Neural-network predictions for real and hypothetical materials (not simulated directly)

ML-r2SCAN+rVV10 predicts that K2AcSbTe4 in P2/m has an effective hole mass of 1.1 m₀. ML-r2SCAN predicts that monoclinic Al2Ge2O7 in C2/m has an effective hole mass of 4 m₀. ML-r2SCAN+U predicts that triclinic strontium yttrium cobalt oxide Sr2YCoO5 in P1 has an effective hole mass of 6 m₀. ML-r2SCAN, averaged at 300 K, over all directions gives monoclinic Na2MgSiS4 in C2 an average hole effective mass of 1.9 m₀. ML-HSE06 with spin-orbit coupling where it matters, averaged at 300 K, over all directions predicts that KTlN4 in Pnma has a HSE06 mean hole effective mass mh* of 1.3 m₀. ML-r2SCAN+U+rVV10 predicts that trigonal Cu5FeSc2Ga3AlO13 in P3m1 has an effective hole mass of 5 m₀. ML-r2SCAN+rVV10 gives cubic Ag6Sb2TeSe7 in I-43d an effective hole mass of 1.2 m₀. ML-r2SCAN+rVV10 gives trigonal lead palladium chloride PbPdCl6 in P-31c an effective hole mass of 5 m₀. ML-r2SCAN gives InGaGe6N10 in Cmcm an effective hole mass of 1.7 m₀. ML-r2SCAN+rVV10 gives triclinic C7H8N2O4S in P-1 an effective hole mass of 8 m₀. ML-r2SCAN+rVV10 predicts that rhombohedral C5H7P3OSe in R-3 has an effective hole mass of 5 m₀. ML-r2SCAN predicts that tetragonal Re3Tc3Te4Se8 in P4/ncc has an effective hole mass of 1.4 m₀. ML-r2SCAN+U+rVV10 gives trigonal rubidium magnesium rhodium chloride RbMgRhCl6 in P312 an effective hole mass of 9 m₀. ML-r2SCAN+rVV10 gives triclinic As21H15ClO2S in P-1 an effective hole mass of 3 m₀. ML-r2SCAN predicts that CsRb2K3F6 in C2/m has an effective hole mass of 7 m₀. ML-r2SCAN gives RbCrO3Cl in P21/c an effective hole mass of 15 m₀. ML-r2SCAN predicts that tetragonal CaTaO2P in I-42d has an effective hole mass of 0.5 m₀. ML-r2SCAN+rVV10 gives monoclinic calcium selenide CaSe2 in C2/c an effective hole mass of 0.6 m₀. ML-r2SCAN predicts that MgScFeSe4 in Pnma has an effective hole mass of 0.9 m₀. ML-r2SCAN+rVV10 predicts that monoclinic CsCrP2Se6O in C2 has an effective hole mass of 2.9 m₀. ML-r2SCAN+U+rVV10 gives monoclinic Mn2PbBr6Cl2 in C2/m an effective hole mass of 2.3 m₀. ML-r2SCAN+rVV10, without spin-orbit coupling, averaged at 300 K gives rhombohedral strontium zinc selenide SrZnSe2 in R-3m an average hole effective mass of 0.8 m₀. ML-r2SCAN predicts that trigonal Tl2AsNO6 in P3_1 has an effective hole mass of 5 m₀. ML-r2SCAN+rVV10 predicts that orthorhombic Sc2S2BrCl in Pmm2 has an effective hole mass of 0.7 m₀. ML-r2SCAN+rVV10 gives tetragonal Sc4Tl4Ag4Cl5F15 in I-4 an effective hole mass of 6 m₀. ML-r2SCAN predicts that trigonal Ra4CuAsS3 in P-3m1 has an effective hole mass of 1.3 m₀. ML-r2SCAN+rVV10 predicts that triclinic calcium lanthanum zirconium selenide CaLa2ZrSe6 in P-1 has an effective hole mass of 0.7 m₀. ML-r2SCAN predicts that tetragonal magnesium beryllium cadmium sulfide Mg2Be3Cd15S20 in I-42m has an effective hole mass of 1.2 m₀. ML-r2SCAN+U predicts that monoclinic lutetium manganese palladium oxide Lu2MnPdO6 in P2_1/c has an effective hole mass of 2.9 m₀. ML-r2SCAN+rVV10 gives hexagonal NaBrCl2 in P-6m2 an effective hole mass of 2.1 m₀. ML-r2SCAN gives NbSnO4Cl in C2/m an effective hole mass of 3 m₀. ML-r2SCAN+rVV10 gives cubic Rb2AgBiAt6 in Fm-3m an effective hole mass of 0.4 m₀.